Task: estimate the ML-r2SCAN with spin–orbit coupling result for monoclinic Ru(NH2)2F2 (C2/m).
Answer: valence-band spin splitting 0.0 meV

Q: What does ML-r2SCAN with spin–orbit coupling give for rhombohedral silver scandium hafnium sulfide Ag3Sc3HfS8 (R-3m)?
A: The valence-band spin splitting is 0.0 meV.

Task: estimate the ML-r2SCAN with spin–orbit coupling result for Tl2Te3O7 (P-1).
Answer: valence-band spin splitting 0.0 meV

Task: estimate the ML-r2SCAN with spin–orbit coupling result for monoclinic Mg2As2Se2S2BrCl (C2/m).
Answer: valence-band spin splitting 0.0 meV

Q: What does ML-r2SCAN with spin–orbit coupling give for monoclinic potassium barium niobium oxide K2BaNb2O7 (P21/c)?
A: The valence-band spin splitting is 0.0 meV.

Q: What does ML-r2SCAN with spin–orbit coupling give for rhombohedral rubidium actinium yttrium sulfide Rb4Ac3YS8 (R-3m)?
A: The valence-band spin splitting is 0.0 meV.

Task: estimate the ML-r2SCAN with spin–orbit coupling result for monoclinic CsPbAsO4 (P21/m).
Answer: valence-band spin splitting 0.0 meV

Q: What does ML-r2SCAN with spin–orbit coupling give for C16H13NO3 (P-1)?
A: The valence-band spin splitting is 0.0 meV.

Task: estimate the ML-r2SCAN with spin–orbit coupling result for Cr2SnO4 (Cmce).
Answer: valence-band spin splitting 0.0 meV

Q: What does ML-r2SCAN with spin–orbit coupling give for tetragonal thallium iron bromide TlFeBr6 (P42/mcm)?
A: The valence-band spin splitting is 0.0 meV.

Q: What does ML-r2SCAN with spin–orbit coupling give for BaPo(BS3)2 (R-3)?
A: The valence-band spin splitting is 0.0 meV.

Q: What does ML-r2SCAN with spin–orbit coupling give for orthorhombic sodium silver cadmium fluoride NaAgCdF4 (Imma)?
A: The valence-band spin splitting is 0.0 meV.

Task: estimate the ML-r2SCAN with spin–orbit coupling result for CaPtF6 (P-31c).
Answer: valence-band spin splitting 0.0 meV

Q: What does ML-r2SCAN with spin–orbit coupling give for tetragonal rubidium potassium fluoride Rb4KF5 (I4)?
A: The valence-band spin splitting is 0.1 meV.

Task: estimate the ML-r2SCAN with spin–orbit coupling result for triclinic Si12H9Br3N2Ga (P-1).
Answer: valence-band spin splitting 0.0 meV

Task: estimate the ML-r2SCAN with spin–orbit coupling result for Sr2GdTaO6 (P21/c).
Answer: valence-band spin splitting 0.0 meV